Calculated results with some random noise added

We ran approximate HSE06 on Se substituting Si and migrating via a Si vacancy in the -2 charge state in SiC (4H) and found that its migration barrier (within the (0 0 1) plane) is 5.22 eV.
When N on the O sublattice paired with a single Ti atom replacing Hf at nearest-neighbour distance in baddeleyite-type HfO2 is calculated with approximate HSE06, the transition level above valence band (+2/-1) is 2.13 eV.